Properties predicted by machine learning for known or invented materials

With ML-r2SCAN shifted to the HSE06 gap, we obtain for thallium platinum selenide (TlPt$_2$Se$_3$) (space group P$\bar{3}$m1, No. 164) a birefringence at 589 nm of 0.69. With ML-r2SCAN+U shifted to the HSE06 gap, we obtain for HCr(CO$_3$)$_2$ (space group R$\bar{3}$, No. 148) a birefringence at 589 nm of 0.251.